Machine-learning estimates for possibly hypothetical materials.

- PbSe2 (space group Pa-3), (100) surface, from the bulk band edges: ML-DFT-HSE06 ionization energy 4.21 eV
- 1L MoSi₂N₄/TiTe₂: ML-r2SCAN+rVV10 unrelaxed work of separation 0.28 J/m²